Machine-learning estimates for known or invented materials (not simulated directly)

Crystal  Space group  Method  Energy separation to the next conduction band [eV]
Nd4MoWO12  P2/c  ML-r²SCAN  0.01
NaAsSe2  Cc  ML-r²SCAN  0.41
Ga5 Hf1 O14 Y3  P321, No. 150  ML-r²SCAN  1.29
Ca7 Mg1 O40 Ti16  Fmm2, No. 42  ML-r²SCAN  0.05